Fm-3m NaH(100) on R-3m Sr3P2O8(0001) was studied in ML-r2SCAN+rVV10 (remark: this method failed a lab check), where its work of separation per unit area equals 0.46 J/m².
Within ML-r2SCAN+rVV10, Sr₂TiO₄(110) on top of TaS₃(10-2) (remark: this method failed a lab check) is found to have a work of separation per unit area of 0.44 J/m².
TbHg(110) on top of CaHI(001) was studied in ML-r2SCAN+rVV10 (remark: this method failed a lab check), where its work of separation per unit area equals 0.32 J/m².
Within ML-r2SCAN+rVV10, cubic GeTe(100) on top of CuInSe₂(110) (remark: this method failed a lab check) is found to have a work of separation per unit area of 0.50 J/m².
Co₂Al₉(001) on top of Bi(01-12) was studied in ML-r2SCAN+rVV10 (remark: this method failed a lab check), where its work of separation per unit area equals 1.40 J/m².
InI(010) on top of Ba₂OTe(001), fit 2 was studied in ML-r2SCAN+rVV10 (remark: this method failed a lab check), where its work of separation per unit area equals 0.36 J/m².
Im-3m Li(110) on P6/mmm HfB2(11-20), fit 4 was studied in ML-r2SCAN+rVV10 (remark: this method failed a lab check), where its work of separation per unit area equals 2.85 J/m².
Within ML-r2SCAN+rVV10, TiO₂(110) [P4₂/mnm] on top of Ca₂Ge(001) (remark: this method failed a lab check) is found to have a work of separation per unit area of 1.69 J/m².
Within ML-r2SCAN+rVV10, RbCaF₃(100) on top of AlNbO₄(20-1), fit 2 (remark: this method failed a lab check) is found to have a work of separation per unit area of 0.90 J/m².
ZnGeO₃(0001) on top of SiO₂(001) [P4₁2₁2] was studied in ML-r2SCAN+rVV10 (remark: this method failed a lab check), where its work of separation per unit area equals 1.77 J/m².
Within ML-r2SCAN+rVV10, TlBr(110) on top of AgCd₂GaS₄(110) (remark: this method failed a lab check) is found to have a work of separation per unit area of 0.46 J/m².
AgScSe₂(10-14) on top of PdTe(10-10) was studied in ML-r2SCAN+rVV10 (remark: this method failed a lab check), where its work of separation per unit area equals 0.64 J/m².
Within ML-r2SCAN+rVV10, CaZrO₃(001) on top of GeSe(100) (remark: this method failed a lab check) is found to have a work of separation per unit area of 0.68 J/m².
R-3 Te4O9(0001) on Pnma SrRuO3(010) was studied in ML-r2SCAN+rVV10 (remark: this method failed a lab check), where its work of separation per unit area equals 1.12 J/m².
Within ML-r2SCAN+rVV10, NaH(100) on top of Fe₂O₃(10-11) (remark: this method failed a lab check) is found to have a work of separation per unit area of 1.09 J/m².
Within ML-r2SCAN+rVV10, C2/c Pd5B2(100) on P42/mnm IrO2(110) (remark: this method failed a lab check) is found to have a work of separation per unit area of 2.64 J/m².